Machine-learning estimates for real and hypothetical materials (not first-principles results):

We ran ML-r2SCAN+rVV10 on Fe<sub>2</sub>CoS<sub>3</sub> (space group Pmmn, no. 59) (temp. 300 K) and found that its lattice thermal diffusivity is 4 mm²/s.